Surrogate-model predictions

| Compound | Symmetry | Case | Method | Result |
|---|---|---|---|---|
| Hf0.5Zr0.5O2 in hafnia's polar orthorhombic form, with Hf and Zr in alternate (001) planes | - | single Na interstitial paired with Li on the Zr sublattice at nearest-neighbour distance | ML-HSE06 | association energy for Li_Zr(-1) + Na_i(+1) → Li_Zr–Na_i(0) 1.14 eV |
| bixbyite In2O3 | - | complex of a S_O substitution and a N_i interstitial | surrogate HSE06 | binding energy (positive if they attract) (S_O(0) + N_i(+1) → S_O–N_i(+1)) 0.42 eV |
| beta-Ga2O3 | C2/m | C replacing an O atom paired with a Nb atom occupying a Ga site | estimated HSE06 | equilibrium binding energy at mid-gap -0.53 eV |
| c-Si | - | interstitial Co next to interstitial Si | surrogate HSE06 | neutral binding energy 1.56 eV |
| monoclinic HfO2 | P21/c | Cu atom at an interstitial site beside Nb in place of one Hf atom | ML-estimated HSE06 | energy lowering upon pairing, Nb_Hf(0) + Cu_i(+1) → Nb_Hf–Cu_i(+1) 0.32 eV |
| 3C-SiC | - | substitutional Co on the C site paired with C occupying one Si site at nearest-neighbour distance | ML-predicted HSE06 | complex binding energy for total charge +3 2.14 eV |
| α-Al2O3 | - | interstitial F beside Sn at an Al site | ML-HSE06 | binding energy (positive if they attract) (Sn_Al(+1) + F_i(+1) → Sn_Al–F_i(+2)) -0.3 eV |
| zinc-blende GaP | - | vacancy of Ga next to interstitial Co | estimated HSE06 | fixed-charge binding energy (q = 0) 1.44 eV |
| bulk 2H-MoS2 | - | O_S-O_i pair | surrogate HSE06 | pair binding energy at total charge 0 0.44 eV |
| monoclinic ZrO2 | - | As_O-N_O complex | surrogate HSE06 | association energy for As_O(+3) + N_O(-1) → As_O–N_O(+2) 2.45 eV |
| α-quartz SiO2 | - | calcium at a silicon site next to a N_O substitution | ML-estimated HSE06 | energy lowering upon pairing, Ca_Si(+1) + N_O(+1) → Ca_Si–N_O(+2) 3.93 eV |
| zinc-blende GaAs | - | As on the Ga site next to substitutional Ti on the Ga sublattice | estimated HSE06 | binding energy (positive if they attract) (As_Ga(+1) + Ti_Ga(0) → As_Ga–Ti_Ga(+1)) 0.21 eV |
| beta-Si3N4 | - | C-on-Si substitution as a nearest neighbour of Ta at a site normally held by Si | ML-HSE06 | pair binding energy (C_Si(0) + Ta_Si(+1) → C_Si–Ta_Si(+1)) 0.69 eV |
| zinc-blende AlAs | F-43m | Re_Al-H_i complex | estimated HSE06 | binding energy (positive if they attract) (Re_Al(0) + H_i(-1) → Re_Al–H_i(-1)) 0.52 eV |
| tetragonal SrTiO3 | - | first-neighbour pair formed by Li on the Ti sublattice and the Fe-on-Ti substitution | surrogate HSE06 | binding energy associated with Fe_Ti(-1) + Li_Ti(-1) → Fe_Ti–Li_Ti(-2) 0.11 eV |
| zincite (ZnO) | - | extra N atom between lattice sites paired with an interstitial N atom at nearest-neighbour distance | surrogate HSE06 | fixed-charge binding energy for N_i(+1) + N_i(+1) → N_i–N_i(+2) 1.7 eV |